# Predictions of a model fitted to DFT for real and hypothetical materials

1. P63/mmc WB2(10-12) on I-42m Cu2HgGeS4(110): ML-r²SCAN+rVV10 with HSE06 band edges (remark: this method failed a lab check) n-type barrier height 0.34 eV
2. silver(111) on top of gallium selenide (0001) [P6$_3$/mmc]: ML-r²SCAN+rVV10 with HSE06 band edges (remark: this method failed a lab check) n-type barrier height 0.29 eV
3. iridium monosilicide (010) on top of Ba$_3$P$_{14}$(010): ML-r²SCAN+rVV10 with HSE06 band edges (remark: this method failed a lab check) n-type barrier height 1.08 eV
4. cobalt disilicide (110) on top of CuBSe$_2$(110): ML-r²SCAN+rVV10 with HSE06 band edges (remark: this method failed a lab check) n-type barrier height 1.46 eV
5. HfIr$_3$(100) on top of strontium stannate (001): ML-r²SCAN+rVV10 with HSE06 band edges (remark: this method failed a lab check) n-type barrier height 0.06 eV
6. copper dialuminide (110) on top of tin diselenide (0001): ML-r²SCAN+rVV10 with HSE06 band edges (remark: this method failed a lab check) n-type barrier height 0.25 eV
7. YPd$_3$(111) on top of Al$_5$C$_3$N(0001): ML-r²SCAN+rVV10 with HSE06 band edges (remark: this method failed a lab check) n-type barrier height 0.75 eV
8. Sc$_3$InN(110) on top of indium nitride (10$\bar{1}$0): ML-r²SCAN+rVV10 with HSE06 band edges (remark: this method failed a lab check) n-type barrier height -0.82 eV
9. SrSn(111) on top of rhombohedral alumina(0001): ML-r²SCAN+rVV10 with HSE06 band edges (remark: this method failed a lab check) n-type barrier height 3.59 eV
10. Nb$_3$Si$_2$(110) on top of SiGe(110): ML-r²SCAN+rVV10 with HSE06 band edges (remark: this method failed a lab check) n-type barrier height 0.73 eV
11. Nb$_2$AlC(0001) on top of strontium hafnate (001): ML-r²SCAN+rVV10 with HSE06 band edges (remark: this method failed a lab check) n-type barrier height 1.16 eV
12. P63/mmc MnAs(10-10) on I4/mmm Ca2ZnN2(001): ML-r²SCAN+rVV10 with HSE06 band edges (remark: this method failed a lab check) n-type barrier height 1.22 eV